ML estimates for possibly hypothetical materials (not simulated directly).

Task: estimate the ML-r²SCAN result for amorphous Si0.36Ge0.31Ga0.2Te0.13 (remark: a learned potential made the glass).
Answer: zero-frequency dielectric constant 19.2

Q: What does ML-r²SCAN give for the (112) face of Zn3Rh4Zr (P4/mmm)?
A: The WF is 4.49 eV.

Task: estimate the ML-r²SCAN result for GaPd2Mg (P63/mmc).
Answer: E_form -0.64 eV per atom

Task: estimate the ML-r²SCAN result for ZrPdF6 (P-31c) (remark: without LO-TO splitting).
Answer: highest phonon wavenumber at q = 0 (without LO–TO splitting) 623 cm⁻¹